According to ML-r2SCAN, CsLiBe3O4 (C2/m) has a bulk modulus K of 92 GPa.